In place of calculations or measurements, all entries below give a machine-learned model's estimate of what the named method would yield. Some random noise has been added.

According to ML-r2SCAN, the dopant segregation energy (best interface site relative to the semiconductor interior, negative if the interface is preferred) for the Ti interstitial at the Si(001) face beneath a layer of amorphous Al0.6Si0.4O1.7 (remark: an idealized interface; a learned potential made the glass) equals 0.4 eV.
The value we adopt for the ML-r2SCAN+rVV10 relaxed work of adhesion of the Al(111)/MgB-ended MgB2(10-14) (aluminium diboride structure) junction incorporating an amount of C equivalent to 0.88 ML (remark: this method has passed no lab check, and failed one on pairs that react) is 1.4 J/m2.
Result for a single Ge atom replacing Si sitting between the ErBi film and the Si(111) surface (remark: an idealized interface), ML-r2SCAN level, segregation energy (best interface site versus semiconductor bulk, negative values favour pile-up): 0.0 eV.
In ML-r2SCAN, the interface segregation energy (lowest-energy interface site minus semiconductor bulk site) associated with one Zn atom in place of a host Si atom where ScSi meets SiGe(110) (remark: an idealized interface) is -1.4 eV.
The value we adopt for the ML-HSE06 pairwise binding energy of one Pt atom in place of a host Be atom and the O vacancy in adjacent positions in the BeO lattice (remark: all defects neutral) is 4.09 eV.
We report the ML-HSE06 binding energy (cost of moving the two defects far apart, all species neutral) for the Br_O substitutional defect with a single Pt interstitial as its nearest neighbour in In2O3 (Ia-3) as about 0.2 eV.
The relaxed separation work (lower of the values for leaving the impurity on the film or on the substrate) that ML-r2SCAN assigns to the TiAl(101)/Hf-ended SrHfO3(010) (orthorhombic perovskite structure) interface after the addition of F at a coverage of 3/4 ML (remark: not checked against measurements) is about 0.44 J/m².
ML-HSE06 predicts the binding energy for substitutional vanadium on the Si site and the Fe_Si substitutional defect side by side in Si (remark: all defects neutral) to be 2.8 eV.
The value we adopt for the ML-r2SCAN+rVV10 relaxed work of separation (impurity left on the energetically preferred surface) of Ru(0001) bonded to YVO4(100) (zircon structure) with an amount of S equivalent to 1/4 ML in between (remark: this method failed a lab check: a work of adhesion's change between two substrates) is 0.4 J/m².
Within ML-r2SCAN, the bulk-to-interface transfer energy (dopant energy at the best interface site minus that in the semiconductor) for substitutional N at the Si(001) face beneath a layer of NbIr (relaxed from COD 2310164) (remark: an idealized interface) comes to about -3.32 eV.
Result for interstitial Cu bound to the vacancy-centred P4V cluster in Si (Fd-3m), ML-HSE06 level, sequential binding energy (energy with which the preformed neutral cluster holds one further neutral interstitial): 3.5 eV.
With exchange and correlation described by ML-r2SCAN+rVV10, the relaxed film-substrate work of separation for an interface holding C at 1/4 monolayer coverage between RuAl(110) and rhenium diboride-type ReB2(11-20) (remark: this method has passed no lab check, and failed one on pairs that react) is 4.7 J/m2.
Within ML-HSE06, the defect-pair binding energy (all species neutral, positive for attraction) for a defect pair in CaF2 with S on the F sublattice next to an interstitial Li atom comes to about 5.3 eV.
The ML-HSE06 total binding energy (neutral cluster relative to all its separate neutral parts, positive if bound) for a vacancy whose nearest neighbours include three Al and one C in Si (Fd-3m) is 3.43 eV.
